Surrogate-model predictions

- tetragonal Sm2O2Te(103) covered by TaN(11-20) (P-62m): ML-r²SCAN+rVV10 (remark: this method failed a lab check: work of separation) work of separation 1.2 J/m²
- hexagonal Ru(10-10) covered by hexagonal Ta3AlC2(0001): ML-r²SCAN+rVV10 work of separation 6.23 J/m²
- β′-TaRu(101) covered by antiperovskite Ti3InN(100): ML-r²SCAN+rVV10 work of separation 4.29 J/m²
- cubic KHgF3(110) covered by monoclinic Ga4GeO8(001): ML-r²SCAN+rVV10 work of separation 1.68 J/m²
- rhombohedral CrGeTe3(0001) covered by hexagonal WC(10-10): ML-r²SCAN+rVV10 (remark: this method failed a lab check: work of separation) work of separation 0.5 J/m²
- orthorhombic Y3Ge4(001) covered by cubic LaS(100): ML-r²SCAN+rVV10 work of separation 1.08 J/m²
- Mo(110)/PbWO4(001): ML-r²SCAN+rVV10 (remark: this method failed a lab check: a work of adhesion's change between two substrates) work of separation 1.43 J/m²
- Al(111)/BeAl2O4(101): ML-r²SCAN+rVV10 (remark: this method failed a lab check: a work of adhesion's change between two substrates) work of separation 1.14 J/m²
- hexagonal V2AlC(0001) covered by cubic YPt3(100): ML-r²SCAN+rVV10 work of separation 5.32 J/m²
- Pmn21 Cu2MgSiSe4(010) on R-3m YOF(0001): ML-r²SCAN+rVV10 work of separation 0.32 J/m²
- tetragonal K2PdCl4(001) covered by tetragonal TlAlF4(001): ML-r²SCAN+rVV10 work of separation 0.61 J/m²
- rhombohedral Ca2AsI(10-14) covered by zinc-blende AlSb(100): ML-r²SCAN+rVV10 work of separation 1.04 J/m²
- F-43m AlSb(111)B on F-43m InP(111)B: ML-r²SCAN+rVV10 work of separation 1.46 J/m²
- rhombohedral RbHoSe2(10-14) covered by B2 HoRh(110): ML-r²SCAN+rVV10 (remark: this method failed a lab check: work of separation) work of separation 1.05 J/m²
- P63/mmc Ru(0001) on Pm-3m NiAl(111): ML-r²SCAN+rVV10 work of separation 4.18 J/m²
- P6/mmm YSi2(10-10) on Fm-3m ScAs(100): ML-r²SCAN+rVV10 work of separation 1 J/m²